According to ML-r2SCAN+rVV10 with HSE06 band edges, a film of Sb(0001) on rock salt-type LiF(110) has a φ$_{Bn}$ of 6.35 eV.
According to ML-r2SCAN with HSE06 band edges, NbAu2 on c-BN(110) (remark: this method failed a lab check) has a φ$_{Bn}$ of 2.86 eV.
According to ML-r2SCAN, Cs2Ta3NbS8 (Cm) has a bulk elastic modulus of 53 GPa.
At the ML-r2SCAN level, triclinic ZnTlBO3 (P-1, No. 2) shows a bulk elastic modulus of 27.3 GPa.
According to ML-r2SCAN with HSE06 band edges, IrO$_2$ on SiGe(001) (remark: this method failed a lab check) has a φ$_{Bn}$ of 0.73 eV.
According to ML-r2SCAN+rVV10, Na$_2$TlMnBr$_8$ (P2/m) has a predicted band gap of 0.30 eV.
At the ML-r2SCAN level, Zr$_5$Co$_2$Rh (I4/mcm) shows an electron-phonon resistivity at 300 K of 137 uOhm cm.
According to ML-r2SCAN, Be$_2$TeS (P$\bar{4}$m2) (remark: without LO-TO splitting) has a top zone-centre optical mode of 584 cm^-1.